Estimates, from a fitted model

For each compound: ML-estimated elastic constant C11 [GPa]; ML-estimated Debye temperature [K]; ML-estimated volume per atom [Å³]
Ni₂TiO₄ (nickel orthotitanate), 281 581 10.3
cubic MnBCu₂ (No. 225), 193 399 10.7
Pd₃MgNb₂O₉, 252 424 11.6
Li₃C₂Cl₉, 17.5 213 21
Cs₀.₈K₀.₂O₁.₈₇, 29.4 147 23
Ni0.83Au0.17, 243 354 12.0
Ga₀.₉₅Pt₀.₀₅, 105 291 18.1
TmSi₂Ru₂, 267 355 16.1
FBr2, 13.7 135 26
La₂Ir₂O₇, 279 391 12.7
BaTm₂B₃PO₁₁, 218 456 11.7
Na0.85Rb0.15F, 87 416 14.0
OGe, 95 380 15.0
Cu₂.₉₄₉₂Al₀.₉₀₈₈Be₀.₁₃₃₅Ga₀.₀₀₈₅, 152 351 12.4
InSbSe₄, 46.9 173 26
FeBrF, 81 230 18.9